compound & symmetry & case & method & remark & result \\
\hline
amorphous Ge$_{0.31}$As$_{0.08}$Te$_{0.33}$Se$_{0.28}$ & - & - & ML-r2SCAN+D3 & a learned potential made the glass & estimated band gap E$_g$ excluding band-tail states 1.15 eV \\
AgCuBeSiTe4 & I-4 & Si on Cu's site & ML-DD-RSH-CAM & further charges may be stable & (-1/0) defect level above the top of the valence band 1.25 eV \\
GaBaO$_2$ & Pna2$_1$, No. 33 & (071) surface & ML-r2SCAN & - & γ$_{surf}$ 0.57 J m-2 \\
a-SiO$_2$/a-HfO$_2$ interface with Ti–Dy oxide interlayer (cation ratio 75:25) & - & - & ML-r2SCAN & a learned potential made the glass; this method failed a lab check; the HfO2 is largely crystalline & change in threshold voltage -0.125 V \\
Ti$_2$ScAl$_3$ & R-3m, No. 166 & - & ML-r2SCAN & - & shear modulus 85 GPa \\
Si2O3 & R-3 & - & ML-r2SCAN and r2SCAN+rVV10 & - & static dielectric constant 5.40 \\
Na$_6$O$_{10}$F$_5$ & P2/c, No. 13 & - & ML-r2SCAN & - & electron effective mass 9.5 m₀ \\
YPt$_4$ & P4/mbm, No. 127 & v$_{Pt}$ migration, path: the easiest & ML-r2SCAN on a learned potential's paths & - & barrier height for migration 1.31 eV \\
Si2Te3S & Cm & - & ML-r2SCAN+rVV10 & - & hole effective mass m$_h$* 1.08 m₀ \\
YNi$_3$/CdSe(0001) metal-semiconductor junction & - & - & ML-r2SCAN & - & interfacial energy γ -0.78 J m-2 \\
Y$_2$Sc$_8$CO$_2$ & P4$_1$2$_1$2, No. 92 & - & ML-r2SCAN & - & shear modulus 46.6 GPa \\
ordered Ba$_2$GaSi$_{0.75}$Ge$_{0.25}$P & Cc, No. 9 & P-on-Ba antisite defect (P$_{Ba}$), defect formation energy minimized over growth conditions & ML-r2SCAN+rVV10 with HSE06 band edges & further charges may be stable & defect formation energy E^f for a mid-gap Fermi level 2.43 eV \\